Surrogate-model predictions

We ran ML-estimated r²SCAN+rVV10 on the MoC (11-20) [P-6m2]/Na3P (0001) [P6_3/mmc] interface (remark: this method failed a lab check: work of separation) and found that its work per unit area to separate the interface into two free surfaces is 1.3 J/m^2.

We ran ML-estimated r²SCAN+rVV10 on the ZrPtGe (100) [Pnma]/ScPd3 (110) [Pm-3m] interface and found that its work per unit area to separate the interface into two free surfaces is 3.9 J/m^2.

We ran ML-estimated r²SCAN+rVV10 on Ce(001) on LiAlO2(100) (γ-LiAlO2 structure) (remark: this method failed a lab check: a work of adhesion's change between two substrates) and found that its reversible work per unit area to separate the interface into two free surfaces is 0.7 J/m^2.

When the Gd2BiO2 (001) [I4/mmm]/Sc5Ge3 (10-10) [P6_3/mcm] interface is calculated with ML-estimated r²SCAN+rVV10, the work per unit area to separate the interface into two free surfaces is 2.3 J/m^2.

When Fm-3m Cs2ZrCl6(100) on Fd-3m Lu2Ti2O7(100) is calculated with ML-estimated r²SCAN+rVV10, the work per unit area to separate the interface into two free surfaces is 0.7 J/m^2.

When Fm-3m Cu(110) on Fm-3m Rh(110) is calculated with ML-estimated r²SCAN+rVV10, the work per unit area to separate the interface into two free surfaces is 4 J/m^2.

We ran ML-estimated r²SCAN+rVV10 on Fm-3m Li2Se(110) on P-3m1 BaMg2Bi2(0001) and found that its work per unit area to separate the interface into two free surfaces is 0.7 J/m^2.

We ran ML-estimated r²SCAN+rVV10 on P4/mmm CuAu(101) on P4/nmm PrOBr(001) (remark: this method failed a lab check: work of separation) and found that its work per unit area to separate the interface into two free surfaces is 0.4 J/m^2.